Surrogate-model predictions for known or invented materials.

* C4 Hf1 Sc4 in I4/m: ML-r²SCAN volume-normalized absorption cross section of a small nanosphere in water (700–1350 nm) 5.70 μm²/μm³
* Cu6 Sn1 Zn2 in C2/m: ML-r²SCAN volume-normalized absorption cross section of a small nanosphere in water (700–1350 nm) 2.56 μm²/μm³
* Rh1 S6 Sc2 in C2/m: ML-r2SCAN+rVV10 volume-normalized absorption cross section of a small nanosphere in water (700–1350 nm) 5.54 μm²/μm³
* In7 Ni4 Zn3 in C2/m: ML-r²SCAN volume-normalized absorption cross section of a small nanosphere in water (700–1350 nm) 3.94 μm²/μm³